Surrogate-model predictions for real and hypothetical materials.

compound & space group & system & theory & remark & result \\
\hline
amorphous Al77Ca16Te7 oxide & - & - & ML-r²SCAN with HSE06's shift & a learned potential made the glass; this method failed a lab check & estimated optical band gap E$_{g}$ from the Tauc plot 4.89 eV \\
(01-12)-oriented rhombohedral TiNiTeO₆ surface & R3 & from the bulk band edges & ML-HSE06 & - & ionisation energy 8.55 eV \\
PtPdCaGe$_{2}$ & P4/nmm & - & ML-HSE06 & - & estimated VBM–CBM gap 0.00 eV \\
Zr$_{2}$GeN$_{4}$ & Pmma & - & ML-r2SCAN & - & intrinsic resistivity at 300 K 55 μΩ cm \\